Surrogate-model predictions

* monoclinic HfO2, 1NN complex of one Ti atom in place of a host Hf atom with substitutional P on the O site: ML-estimated HSE06 (remark: shallow levels aren't counted) thermodynamic -2/-3 level above the valence band 5.65 eV